Values estimated by a neural network for possibly hypothetical materials

## K3Ac2NpS6 (space group C2/m)
ML-r2SCAN+rVV10 results
electron effective mass m*: 0.76 mₑ

## Pt (space group No. 194), dilute Cu solute
ML-DFT (r2SCAN) results
E$_{sol}$ relative to the pure solute element: -0.39 eV

## cubic ZnSe(100)/cubic MgAg(111)
ML-r2SCAN+rVV10 results
remark: this method failed a lab check
ideal work of separation (W$_{sep}$): 1.38 J/m2

## Ga$_{2}$InAlAs$_{4}$ (space group P$\bar{1}$), single In ↔ Ga site swap, charge: 0
ML-DFT (r2SCAN) results
energy cost of swapping two nearby atoms: -0.09 eV

## LuGaO$_{3}$ (lutetium gallium oxide) (space group No. 33), tin-for-lutetium substitution, in the growth that favours it most
ML-r2SCAN with HSE06 band edges results
remark: further charges may be stable
formation energy with the Fermi level at midgap: 0.18 eV

## YScP$_{2}$O$_{8}$ (space group No. 164), (10-12) facet, from the bulk band edges
ML-hybrid DFT (HSE06) results
E$_{vac}$ − E$_{VBM}$: 8.66 eV

## BaNi2F8 (space group C2)
ML-r2SCAN+U results
remark: without LO-TO splitting
highest Γ-point phonon frequency: 637 cm-1

## amorphous In75Ge25 oxide
ML-r2SCAN+rVV10 results
remark: a learned potential made the glass
E: 100 GPa

## glassy GeO$_{2}$-doped In$_{2}$O$_{3}$ (3.9 mol% GeO$_{2}$)
ML-DFT (r2SCAN) results
remark: a learned potential made the glass
static dielectric constant ε$_{0}$: 15.9

## Cu3Sc2(SeO3)6 (space group P21/c)
ML-DFT (r2SCAN) results
predicted E$_{gap}$: 1.41 eV

## YLaSi$_{4}$ (yttrium lanthanum silicide) (space group No. 216), (110) facet
ML-DFT (r2SCAN) results
surface formation energy: 0.84 J/m2

## Tl$_{2}$LaBiSe$_{4}$ (thallium lanthanum bismuth selenide) (space group No. 10), migration of the bismuth vacancy, ion charge: 2, path: the easiest
ML-r2SCAN on a learned potential's paths results
migration energy: 1.43 eV

## CsSe$_{3}$S$_{3}$ (space group No. 15)
ML-r2SCAN+rVV10 results
remark: without LO-TO splitting
highest Γ-point phonon frequency: 432 cm-1

## Mg3Sc4O9 (space group R-3m), Mg on Sc's site
ML-r2SCAN with HSE06 band edges results
remark: further charges may be stable
transition level ε(0/−) measured from the VBM: 1.08 eV

## interface between crystalline Rh$_{3}$Tl and a-ZrO$_{2}$
ML-DFT (r2SCAN) results
remark: a learned potential made the glass
work per unit area to separate the interface without relaxation: 0.98 J/m2

## La$_{5}$CuSe$_{4}$ (lanthanum copper selenide) (space group No. 87), (130) facet
ML-DFT (r2SCAN) results
workfunction: 2.62 eV